According to ML-r2SCAN, ZnP₂ (P2₁/c, #14) has a position of the strongest infrared absorption band of 287 1/cm.
According to ML-r2SCAN, CaV₂SiO₈ (P3̄, #147) has a position of the strongest infrared absorption band of 814 1/cm.
According to ML-r2SCAN, Sr₄Zr₃SnO₁₂ (Pm, #6) has a position of the strongest infrared absorption band of 325 1/cm.
According to ML-r2SCAN and HSE06, KNd₂IrO₆ (P2₁/c, #14) has a position of the strongest infrared absorption band of 462 1/cm.
At the ML-r2SCAN+U and HSE06 level, Al₂CrWO₈ (P1, #1) shows a position of the strongest infrared absorption band of 476 1/cm.
At the ML-r2SCAN level, Sc6TeO12 (R-3) shows a position of the strongest infrared absorption band of 408 1/cm.
According to ML-r2SCAN, BeGeSb2 (I-42d) has a position of the strongest infrared absorption band of 481 1/cm.
According to ML-r2SCAN and PBEsol+U, MnYGaO₄ (Imma, #74) has a position of the strongest infrared absorption band of 315 1/cm.
According to ML-r2SCAN, YAgS₂ (I4₁md, #109) has a position of the strongest infrared absorption band of 195 1/cm.
At the ML-r2SCAN+rVV10 and r2SCAN level, HgAs₂ (R3m, #160) shows a position of the strongest infrared absorption band of 156 1/cm.
At the ML-r2SCAN level, LaSnNbO₆ (P4/mmm, #123) shows a position of the strongest infrared absorption band of 318 1/cm.
At the ML-r2SCAN level, RbH2AsO4 (P-43m) shows a position of the strongest infrared absorption band of 2848 1/cm.
According to ML-r2SCAN, ZrOSe (P2₁3, #198) has a position of the strongest infrared absorption band of 450 1/cm.
At the ML-r2SCAN+rVV10 and r2SCAN level, N₃S₄Cl (Cmcm, #63) shows a position of the strongest infrared absorption band of 898 1/cm.
According to ML-r2SCAN+U and HSE06, CsKCr6O10 (P21/c) has a position of the strongest infrared absorption band of 484 1/cm.
According to ML-r2SCAN, ordered CaZr₀.₅Hf₀.₅GeO₅ (P1̄, #2) has a position of the strongest infrared absorption band of 562 1/cm.
At the ML-r2SCAN+rVV10 and r2SCAN level, Sr₂SiIClF (P4/nmm, #129) shows a position of the strongest infrared absorption band of 226 1/cm.
At the ML-r2SCAN+rVV10 and PBEsol+U level, Ba₂MnTeS₂ (Pnma, #62) shows a position of the strongest infrared absorption band of 230 1/cm.
At the ML-r2SCAN+rVV10 and r2SCAN level, Cu₂SiGaSe₄ (I4̄, #82) shows a position of the strongest infrared absorption band of 365 1/cm.
According to ML-r2SCAN, ordered Sr₀.₅Ca₀.₅GaSiN₃ (P1, #1) has a position of the strongest infrared absorption band of 761 1/cm.
According to ML-r2SCAN, NaBO₂ (R3̄c, #167) has a position of the strongest infrared absorption band of 1367 1/cm.
At the ML-r2SCAN level, Y₅LiS₈ (I4̄, #82) shows a position of the strongest infrared absorption band of 208 1/cm.
According to ML-r2SCAN+rVV10 and r2SCAN, KI₃ (Pnma, #62) has a position of the strongest infrared absorption band of 111 1/cm.
At the ML-r2SCAN level, Pm₃Si₂As₄ (P2₁/c, #14) shows a position of the strongest infrared absorption band of 344 1/cm.
At the ML-r2SCAN level, Cu₃GaAl₂Se₆ (C2, #5) shows a position of the strongest infrared absorption band of 346 1/cm.
According to ML-r2SCAN+rVV10 and r2SCAN, Na₃Ga₃Sn₂S₈ (I4/mcm, #140) has a position of the strongest infrared absorption band of 233 1/cm.
According to ML-r2SCAN, EuB5O7F3 (Cmc21) has a position of the strongest infrared absorption band of 1183 1/cm.
According to ML-r2SCAN, Sr6Hf2Nb2Zn4O19 (P1) has a position of the strongest infrared absorption band of 259 1/cm.
According to ML-r2SCAN+U and HSE06, Ac₂MnSn₂O₈ (C2/m, #12) has a position of the strongest infrared absorption band of 310 1/cm.
At the ML-r2SCAN+U and HSE06 level, Ac₄V₂O₉ (P3̄c1, #165) shows a position of the strongest infrared absorption band of 305 1/cm.
At the ML-r2SCAN level, BLuO3 (R-3) shows a position of the strongest infrared absorption band of 1213 1/cm.